Estimated by a model fitted to DFT

Calculations on the vanadium interstitial adjacent to a Ti dopant on a Hf site in monoclinic hafnium dioxide with estimated HSE06 yield an association energy for Ti_Hf′ + vanadium_i′ -> (Ti_Hf–vanadium_i)′′ (energy cost of separating the pair) of 0.46 eV.

With ML-HSE06, we obtain for the H-Cu pair (H_i–Cu_C) in 4H-silicon carbide an association energy for Cu_C′ + H_i• -> (Cu_C–H_i)× (energy cost of separating the pair) of 2.06 eV.